Compound, Space group, System, Functional, Remark, "Defect's formation energy in mid-gap, under the growth that favours it [eV]"
gallium(II) telluride, No. 12, H interstitial (H_i), "an ML model of the study of a defect (r2SCAN+rVV10, against HSE06's band edges)", further charges may be stable, 1.64